Q: What does ML-r2SCAN meta-GGA give for YNi4Bi (space group F-43m)?
A: The bulk modulus is 137 GPa.

Task: estimate the ML-r2SCAN meta-GGA result for Ta2CSe (space group Pmm2).
Answer: bulk modulus 135 GPa

Task: estimate the ML-r2SCAN meta-GGA result for Sr3Ag2Sc2O5Se2 (space group P222_1).
Answer: bulk modulus 85 GPa

Q: What does ML-r2SCAN meta-GGA give for Sc4Ti4Zn7 (space group R3m)?
A: The bulk modulus is 94 GPa.